| Formula | Space group | Case | Method | Remark | Result |
|---|---|---|---|---|---|
| YAl₃(InO₃)₄ | R32, rhombohedral | magnesium-for-aluminum substitution (Mg_Al) | ML-DFT-HSE06 | further charges may be stable | (0/-) acceptor level above the valence band 0.69 eV |
| ScSn2 on BP(001) | - | - | ML-DFT-r2SCAN | - | interfacial energy σ 0.61 J m⁻² |
| film of monoclinic Ta₂O₅(100) on trigonal SrZn₂As₂(0001) | - | - | ML-r²SCAN+rVV10 | this method failed a lab check | work of interfacial separation 0.58 J m⁻² |
| Ba3Ca3Bi6PdRh | Pmmm | - | ML-r²SCAN+rVV10 | - | Drude plasma frequency 2.82 eV |
| Pm-3m ScAl3(100) on I4/mcm KN3(100) | - | - | ML-r²SCAN+rVV10 | this method failed a lab check | work of interfacial separation 0.58 J m⁻² |
| GaAl₈N₉ | P3m1, trigonal | neutral nitrogen vacancy (V_N), in the nitrogen-rich limit | ML-DFT-r2SCAN | - | formation energy 5.49 eV |
| FeSi-type ZrSb | - | - | ML-PBEsol with spin–orbit coupling | - | intrinsic resistivity at 300 K 21.8 μΩ-cm |
| Rb₄BePbS₄O | P2/c, monoclinic | T = 300 K | ML-DFT-r2SCAN | - | lattice contribution to thermal conductivity in the isotopically pure limit 0.51 W m-1 K-1 |
| Ca₆YFe(BO₃)₆ | R3̄, rhombohedral | - | ML-r²SCAN+U | - | hole effective mass m_h* 11.7 m0 |
| Hf₃C₄ | Immm, orthorhombic | - | ML-DFT-r2SCAN | - | shear modulus 164 GPa |
| Rb₃VO₄ (rubidium orthovanadate) | R3m, rhombohedral | - | ML-DFT-r2SCAN | - | ion-clamped dielectric constant (r²SCAN) 2.63 |
| Cd2ZrO4 | Fddd | (111) surface, from the bulk band edges | ML-DFT-HSE06 | - | VBM depth below vacuum 6.20 eV |
| NaLa₇Ta₇IO₃₂ | P1, triclinic | (010)-oriented surface, from the bulk band edges | ML-DFT-r2SCAN | - | VBM depth below vacuum 6.49 eV |
| RbV5S8 | Cm | (010) surface | ML-r²SCAN+rVV10 | - | VBM depth below vacuum 4.77 eV |
| chalcopyrite BeGeAs₂ | - | germanium-on-beryllium antisite defect (Ge_Be) | ML-DFT-HSE06 | further charges may be stable | (+/0) donor level above the valence band 1.28 eV |
| bilayer BiOI | - | - | ML-r²SCAN+rVV10 | this method failed a lab check | interlayer separation energy 0.270 J m⁻² |